Machine-learning estimates, not calculations

monoclinic HfO₂, pair made of Li at an interstitial site and N at an interstitial site / estimated HSE (remark: shallow levels aren't counted) / (+2/+3) defect level above the top of the valence band 1.79 eV